Neural-network predictions for known or invented materials (not simulated directly):

- Cu4TeIr3O16 (I4_1md), (110) surface plane: ML-r2SCAN WF 6.64 eV